Predictions of a model fitted to DFT (not first-principles results):

[ML-r2SCAN] HfTaMo₂C₄ (hafnium tantalum molybdenum carbide) (No. 58): interband ε2 (3 eV) = 16.3
[ML-r2SCAN] Y₂Hf₂ZnCu₃AgPd₃ (No. 99): interband ε2 (3 eV) = 11.6
[ML-r2SCAN] AlPd₃Sb (aluminum palladium antimonide) (No. 74): interband ε2 (3 eV) = 10.4
[ML-r2SCAN] Hf-Ni-Pt compound Hf₅NiPt₂ (No. 115): interband ε2 (3 eV) = 13.0
[ML-r2SCAN] In2Ni6GeTe6 (I4/mmm): interband ε2 (3 eV) = 12.0
[ML-r2SCAN] Sr-Ac-Pt compound SrAcPt₄ (No. 18): interband ε2 (3 eV) = 12.4
[ML-r2SCAN] Y₂Ir₄MgTe₃ (yttrium iridium magnesium telluride) (No. 115): interband ε2 (3 eV) = 14.2
[ML-r2SCAN] Ba-Cd-Sn-Au compound Ba₄Cd₅Sn₂Au₆ (No. 215): interband ε2 (3 eV) = 7.75
[ML-r2SCAN] Zn-Al compound Zn₃Al₈ (No. 12): interband ε2 (3 eV) = 8.3
[ML-r2SCAN] ScTi₅N₃ (scandium titanium nitride) (No. 31): interband ε2 (3 eV) = 12.2
[ML-r2SCAN] Mg2Pt5Cu (Pbam): interband ε2 (3 eV) = 11.6
[ML-r2SCAN] Sc₁₅MnNbPC₂₀ (No. 65): interband ε2 (3 eV) = 10.7
[ML-r2SCAN] BaPt₂Sb₂ (barium platinum antimonide) (No. 11): interband ε2 (3 eV) = 8.4
[ML-r2SCAN] Mg-Ag-Ir compound Mg₄Ag₅Ir (No. 123): interband ε2 (3 eV) = 7.40
[ML-r2SCAN] Mg2Rh3Si (P-3m1): interband ε2 (3 eV) = 10.8
[ML-r2SCAN] Sc3Cu2Ga4 (C2/m): interband ε2 (3 eV) = 12.5
[ML-r2SCAN] Hf₃Ti₄Nb₃Zn₃Pt₂ (No. 123): interband ε2 (3 eV) = 14.7
[ML-r2SCAN] SrPdPt2Si2 (P-3m1): interband ε2 (3 eV) = 7.00
[ML-r2SCAN] ErAl₃C₃ (erbium aluminum carbide) (No. 194): interband ε2 (3 eV) = 6.64
[ML-r2SCAN] Cu-Pd-Pt compound CuPd₂Pt (No. 99): interband ε2 (3 eV) = 10.4
[ML-r2SCAN] Al2Hf2Pt3 (R-3m): interband ε2 (3 eV) = 11.7
[ML-r2SCAN] Sc3GaNi2Ge3 (P-62m): interband ε2 (3 eV) = 17.2
[ML-r²SCAN+rVV10] Ba₂BN (No. 63): interband ε2 (3 eV) = 3.96
[ML-r2SCAN] Tm-Ni-Cu compound Tm₃Ni₆Cu₂ (No. 229): interband ε2 (3 eV) = 11.5
[ML-r2SCAN] Hf₃ZrC₂Se₂ (No. 156): interband ε2 (3 eV) = 7.47
[ML-r2SCAN] Ca-Al compound Ca₂₈Al₁₁ (No. 44): interband ε2 (3 eV) = 5.36
[ML-r2SCAN] Ti₃PdC (titanium palladium carbide) (No. 74): interband ε2 (3 eV) = 16.3
[ML-r²SCAN+rVV10] La₄I₅Cl (No. 12): interband ε2 (3 eV) = 2.41
[ML-r2SCAN] Mg-Al-Ga-Cu compound Mg₂Al₃Ga₂Cu₃ (No. 62): interband ε2 (3 eV) = 17.6
[ML-r2SCAN] Sc-Ni-Al compound Sc₁₁Ni₄Al₉ (No. 65): interband ε2 (3 eV) = 14.1
[ML-r2SCAN] Y-Ag-Sn compound YAgSn (No. 189): interband ε2 (3 eV) = 16.8
[ML-r2SCAN] Ga3Ge8Pd2Au (Pbcn): interband ε2 (3 eV) = 20.1